Rough figures, taken from calculations and perturbed at random.

Modelling Hf on Ge's site next to interstitial H in α-quartz GeO2 (P3121) with approximate HSE06 hybrid DFT, one finds that the binding energy of the complex for neutral pair from neutral constituents (energy cost of separating the pair) is about 0.2 eV.
With the approximate HSE06 hybrid DFT functional, the binding energy of the complex for neutral pair from neutral constituents (energy cost of separating the pair) for Ga-site Al neighboring a Li interstitial in beta-gallium sesquioxide works out to about 0.44 eV.
The approximate HSE06 hybrid DFT prediction for the binding energy of the complex for neutral pair from neutral constituents (energy cost of separating the pair) of N on O's site next to interstitial H in MgO (Fm-3m) is about 5.49 eV.
The short answer is that the approximate HSE06 hybrid DFT binding energy of the complex for neutral pair from neutral constituents (energy cost of separating the pair) for Al-site Mg neighboring a missing N atom in aluminium nitride is 4.72 eV.
Density functional theory with approximate HSE06 hybrid DFT puts the binding energy of the complex for neutral pair from neutral constituents (energy cost of separating the pair) for Si-site P neighboring a missing O atom in zirconium(IV) silicate (I4₁/amd, no. 141) at 1.61 eV.
System: As-site Se neighboring a missing Ga atom in gallium monoarsenide (remark: v_Ga can rearrange into a lower defect); functional: approximate HSE06 hybrid DFT; binding energy of the complex for neutral pair from neutral constituents (energy cost of separating the pair): about 1.92 eV.
The approximate HSE06 hybrid DFT data give the binding energy of the complex for neutral pair from neutral constituents (energy cost of separating the pair) for Ga-site Si neighboring Ga-site Zn in CuAu-I ordered In₀.₅Ga₀.₅As (alloy with ordered site occupancy) as about 1.1 eV.
If you need the binding energy of the complex for neutral pair from neutral constituents (energy cost of separating the pair) for Sb-site Te neighboring Ga-site Zn in gallium(III) antimonide, approximate HSE06 hybrid DFT gives 0.50 eV.
The approximate HSE06 hybrid DFT functional places the binding energy of the complex for neutral pair from neutral constituents (energy cost of separating the pair) for In-site Zr neighboring a H interstitial in cubic diindium trioxide at about 0.2 eV.
Turning to Ge at a substitutional site neighboring a H interstitial in elemental silicon, the approximate HSE06 hybrid DFT binding energy of the complex for neutral pair from neutral constituents (energy cost of separating the pair) amounts to about 0.15 eV.
The entry for Ga-site Al neighboring Ga-site Mg in beta-gallium sesquioxide records the approximate HSE06 hybrid DFT binding energy of the complex for neutral pair from neutral constituents (energy cost of separating the pair) as about -0.44 eV.
